Estimated by a model fitted to DFT

We ran surrogate r2SCAN+rVV10 on orthorhombic PdF4(100)/monoclinic Te2O5(10-1) and found that its work of separation is 0.9 J/m².